Learned estimates of DFT results for possibly hypothetical materials (not first-principles results):

ML-r2SCAN+rVV10 with HSE06 band edges predicts that Fm-3m YH<sub>2</sub>(110) on top of Fm-3m RbF(100), coincidence cell 2 (remark: this method failed a lab check) has an n-SBH of 0.39 eV.
ML-r²SCAN predicts that the (111) surface of ScIr2 (Fd-3m) has a work function of 3.40 eV.